Within ML-DFT (r2SCAN), the (001) surface of Sr2LaTa3O11 (Immm) (from the bulk band edges) is found to have an ionization potential (IP) of 6.85 eV.
amorphous Fe54B27Co19 was studied in ML-DFT (r2SCAN) (remark: a learned potential made the glass), where its formation energy relative to the pure elements equals -0.02 eV per atom.
F-43m ZnS(100) on Pm-3m SrMg(100) was studied in ML-r²SCAN+rVV10 (remark: this method failed a lab check), where its work of interfacial separation equals 2.30 J/m^2.
Within ML-r²SCAN+rVV10, C22H30N4O6 (P-1) is found to have a predicted band-gap energy of 2.90 eV.
A neutral nitrogen vacancy in Ca3Ti2VN6 (P-1) (N-rich) was studied in ML-DFT (r2SCAN), where its defect formation energy equals 2.83 eV.
Within ML-r²SCAN+U, the (10-1) surface of NiMnO(BO3) (Pc) (from the bulk band edges) is found to have an ionization potential (IP) of 5.92 eV.
an IrV/amorphous SiO2 stack was studied in ML-DFT (r2SCAN) (remark: a learned potential made the glass; this method failed a lab check), where its Φm,eff equals 4.29 eV.
the amorphous SiO2/HfO2 interface modified by an oxide layer of 50 at.% Gd and 50 at.% Ca on a cation basis was studied in ML-DFT (r2SCAN) (remark: a learned potential made the glass; this method failed a lab check; the HfO2 is largely crystalline), where its ΔVth equals -0.698 V.
β-Al0.5In0.5GaO3/β-(Al0.375Ga0.625)2O3 grown on β-AlIn0.25Ga0.75O3(−201) was studied in an ML model of a dielectric-dependent hybrid + spin-orbit coupling (remark: this method failed a lab check), where its conduction band offset of the second layer with respect to the first layer equals 0.50 eV.
Ce7TcBr12 (I-42m) was studied in ML-r²SCAN+U+rVV10 (remark: without LO-TO splitting), where its top zone-centre optical mode equals 199 cm^-1.
a film of SrF2(110) on YNiBi(110) was studied in ML-r²SCAN+rVV10 with HSE06 band edges, where its valence band offset of the film with respect to the substrate equals -7.07 eV.
Within ML-DFT (r2SCAN), the (01-18) surface of MgTi4W2 (R-3m) is found to have a surface energy γ of 2.04 J/m^2.